Machine-learning estimates, not calculations

1. HfSiS (001)/Ir2Si (100) stack: surrogate r²SCAN+rVV10 work of separation 1.8 J/m²
2. Ta (100)/NbRh3 (100) stack: surrogate r²SCAN+rVV10 work of separation 5 J/m²
3. Im-3m Li(110) on Cmcm CaTi2O4(010): surrogate r²SCAN+rVV10 work of separation 1.7 J/m²
4. Re (0001)/HfGeO4 (112) (scheelite structure) interface: surrogate r²SCAN+rVV10 (remark: this method failed a lab check: a work of adhesion's change between two substrates) work of separation 2.2 J/m²